Estimated by a model fitted to DFT

Compound & Theory & Interface separation energy [J/m2] \\
\hline
Gd3GaO6(110) (Cmc2_1) on scandium aluminate (001) (Pnma) & ML-r²SCAN+rVV10 & 2.27 \\